# Approximate values from a learned model for known or invented materials

* a-Co69Pb11P20: ML-DFT (r2SCAN) (remark: a learned potential made the glass; the modulus is about 15% above a fully relaxed glass's) E 113 GPa
* Co3 Pt1 Sc2 (R-3m): ML-DFT (r2SCAN) intrinsic resistivity at 300 K 24.3 μΩ-cm
* Al1 Cu2 F30 In4 Pb3 (P-1): ML-r²SCAN, quasi-harmonic to first order mean linear thermal expansion coefficient at 300 K from r2SCAN 19.3 ×10⁻⁶ K⁻¹
* Tl(0001)/LiF(110) (rock salt type): ML-r²SCAN+rVV10 with HSE06 band edges n-type barrier height 5.68 eV
* Sc6SiS5 (C2/m): ML-DFT (r2SCAN) predicted E_gap 0.00 eV
* LiPbZrVO6 (P1): ML-hybrid DFT (HSE06) predicted E_gap 3.30 eV
* Au2 In1 Li1 (Fm-3m), (211)-oriented surface: ML-r²SCAN+rVV10 work function Φ 4.17 eV
* Ca4TlN (Cmcm): ML-r²SCAN+rVV10 shear modulus 29.7 GPa
* Pd (palladium) (Fm-3m), dilute Si dopant: ML-DFT (r2SCAN) enthalpy of solution from the pure element -1.83 eV
* Ba1 Ca3 O4 (Cmmm): ML-DFT (r2SCAN) αV/3 at 300 K 14.0 ×10⁻⁶ K⁻¹
* Al7 Cs12 K3 P12 (P-1): ML-r²SCAN+rVV10 isotopically pure average lattice thermal conductivity at 300 K (r2SCAN, BTE) 0.41 W/(m·K)
* Bi3 Hf1 Ta2 (P212121): ML-DFT (r2SCAN) formation energy per atom 0.01 eV per atom
* Ca1 O9 Sr3 Ta2 (I-4c2): ML-DFT (r2SCAN) me* 0.83 m_0
* Lu5 Pd4 Si6 (C2/m): ML-DFT (r2SCAN) Drude plasma frequency 2.49 eV
* Al1 Y3 Zn2 (P4/mmm): ML-DFT (r2SCAN) Drude plasma frequency 3.43 eV
* single-layer GaTe on a TaSe2 electrode: ML-r²SCAN+rVV10 unrelaxed work of separation W_sep 0.26 J/m²
* MnFe5B3 (R-3m): ML-DFT (r2SCAN) formation energy per atom -0.19 eV per atom
* amorphous C50Si31Ta19 oxide: ML-r²SCAN+rVV10 (remark: a learned potential made the glass) E_form -2.59 eV per atom
* Ag1 La1 O1 Se1 (P4/nmm), (102)-oriented surface, from the bulk band edges: ML-DFT (r2SCAN) IP 4.61 eV
* K2SiO3 (potassium metasilicate) (Cmce), (223)-oriented surface: ML-r²SCAN+rVV10 surface energy σ 0.56 J/m²
* single-layer MoSSe (Se side down) on a Zr(10-10) electrode: ML-r²SCAN+rVV10 unrelaxed work of separation W_sep 2.02 J/m²
* amorphous B56Ti44 oxide: ML-r²SCAN+rVV10 (remark: a learned potential made the glass) E_form -2.85 eV per atom
* Au4Sn3 (I4/mmm): ML-DFT (r2SCAN) predicted E_gap 0.00 eV
* FeF3 (iron(III) fluoride) (R-3c), Fe self-interstitial: ML-DD-RSH-CAM (remark: further charges may be stable) acceptor ionization energy (0/-1) 7.35 eV
* SrSeO3 (strontium selenite) (P21/m), Li replacing Sr: ML-r²SCAN with HSE06 band edges (remark: further charges may be stable) acceptor ionization energy (0/-1) 1.22 eV
* MgFe4Zn (F-43m): ML-DFT (r2SCAN) incompressibility 108 GPa
* Sc2Mo3O12 (scandium molybdate) (P2/c): ML-DFT (r2SCAN) effective hole mass 8.3 m_0
* As1 Ni1 Te1 (P21/c): ML-DFT (r2SCAN) Drude plasma frequency 3.83 eV
* BaZr4CoN (C2/m): ML-DFT (r2SCAN) intrinsic resistivity at 300 K 108 μΩ-cm
* Sn1 Zn2 Zr2 (I41/amd), (101)-oriented surface: ML-DFT (r2SCAN) work function Φ 4.10 eV
* amorphous Fe68B18Si14: ML-DFT (r2SCAN) (remark: a learned potential made the glass; the modulus is about 15% above a fully relaxed glass's) E 179 GPa
* Nb2 Pd1 Si3 (Fm-3m): ML-DFT (PBEsol) intrinsic resistivity at 300 K 55 μΩ-cm